Learned estimates of DFT results (not first-principles results):

ML-r2SCAN gives the hexagonal FeWN2 (10-10) surface [P6_3mc, No. 186] an E_ads(O) from r2SCAN of -1.7 eV.